Estimates, from a fitted model

For each compound: ML-estimated fundamental gap [eV]; ML-estimated Young modulus [GPa]; ML-estimated atomic volume [Å³]; ML-estimated melting temperature T_m [kelvin]
Sc0.99Eu0.01PO4 is 7.06 211 10.64 1842
Na2.97Li0.03Sb is 1.11 31.4 29.3 1090
NiO0.84F0.16 is 3.79 195 9.66 1992
K3NbSe4 is 2.52 18.2 32.5 1061
K3ScCl6 is 5.25 23.9 29.2 954
Sb6Cu3IS10 is 1.31 46.1 23.5 828
La0.56Y0.44H3 is 2.23 111 10.53 1301
TmCu3Se3 is 0.90 72 19.49 1357